Approximate values from a learned model for real and hypothetical materials

When interstitial H in zinc indate [Fd-3m, #227] is calculated with ML-r2SCAN with HSE06 band edges (remark: further charges may be stable), the (1+/0) defect level above the top of the valence band is 2.92 eV.
We ran ML-HSE06 hybrid DFT on a substitutional Ti impurity at the Al site in κ-aluminum oxide (remark: further charges may be stable) and found that its (1+/0) defect level above the top of the valence band is 3.97 eV.
When a substitutional F impurity at the O site in gamma-Mo4YbK5O16 is calculated with ML-HSE06 hybrid DFT (remark: further charges may be stable), the (1+/0) defect level above the top of the valence band is 3.14 eV.
When a substitutional Pt impurity at the Mn site in Mn3OS2 [Fdd2, #43] is calculated with ML-HSE06 hybrid DFT (remark: further charges may be stable), the (1+/0) defect level above the top of the valence band is 0.58 eV.
We ran ML-HSE06 hybrid DFT on interstitial H in kesterite copper magnesium tin selenide (remark: further charges may be stable) and found that its (1+/0) defect level above the top of the valence band is 0.94 eV.
When antisite Se on the Bi sublattice in SrBi2Te2Pb2Se4 [P-4, #81] is calculated with ML-DD-RSH-CAM (remark: further charges may be stable), the (1+/0) defect level above the top of the valence band is 0.35 eV.
We ran ML-HSE06 hybrid DFT on a substitutional N impurity at the O site in CdCaO2 [Cm, #8] (remark: further charges may be stable) and found that its (1+/0) defect level above the top of the valence band is 0.74 eV.
We ran ML-HSE06 hybrid DFT on a substitutional Al impurity at the Si site in orthorhombic antiperovskite Sr3SiO (remark: further charges may be stable) and found that its (1+/0) defect level above the top of the valence band is 0.05 eV.